Surrogate-model predictions

crystal & method & ideal work of separation (W_sep) [J m⁻²] \\
\hline
TaON(100) [P21/c]/CaTiO3(100) [Pnma] & ML-r2SCAN+rVV10 & 1.37 \\
Pnma NiGe(001) on P63/mmc Co(10-10) & ML-r2SCAN+rVV10 & 3.11 \\